Estimated by a model fitted to DFT

monoclinic hafnium oxide, diffusion of O-site N via O vacancies, charge state -1 by ML-predicted r2SCAN meta-GGA → migration barrier 3.03 eV
4H-SiC (P63mc), Se on C's site next to interstitial H by ML-predicted HSE06 hybrid DFT → binding energy of the complex for neutral defects (energy released on pairing) 2.39 eV